Estimates, from a fitted model

# ML-estimated band gap energy [electronvolts]; ML-estimated volume per atom [Å³]
ZrSe1.96S0.04 (P-3m1, #164): 1.12 25.1
SrClEuS2: 1.83 25.6
Rb0.1Cs0.9YHgSe3: 2.49 30.6
K0.06Rb0.94F: 9.98 22.7
Tb0.96Y0.04In3S6: 1.17 21.9
CdS0.6Te0.4: 1.65 28.2
Sc0.96La0.04N (Fm-3m, #225): 1.21 11.59
In0.08Ga0.92Sb: 0.64 29.0
Gd2SiB2O8: 6.92 10.57
Pb0.8Ca0.2BiO2Br: 2.62 20.4
Mo0.2W0.8S2: 2.08 17.73
BN0.95Sb0.05: 4.16 8.77
Cd0.5Mn0.5Se: 2.44 26.5
Cu6Fe2SiS8: 0.91 17.45
Na3ScRh2O6 (P21/c): 2.09 10.91
LiCu3TiTe0.88Se3.12: 1.63 21.9
TaInCl8: 3.45 27.4
AgAs3PbS6: 1.72 22.8
Sm14Al4Ba6O33: 4.83 14.71
Eu0.99Nd0.01NbO4: 4.58 12.72
PtBr4: 1.27 28.3
GdKGeS4: 3.29 25.4
Zn3Tl2Cs16I18Br10: 3.69 45.5
Ge3.6Re2.4H3SO2: 1.72 14.98
Sr0.95Ba0.05O (Fm-3m, #225): 5.50 17.35
NiH2O1.96Se0.04: 3.40 7.85
CuSbTeS: 0.81 24.3
TaNiAsO5: 3.21 12.36
CuIn0.21Ga0.79S1.88Se0.12: 2.10 19.49
CdYb2Te4: 1.14 33.6
AgRhCs2I6: 1.05 38.6
Cu2Sn0.9Ge0.1Te3 (F-43m, #216): 0.48 28.0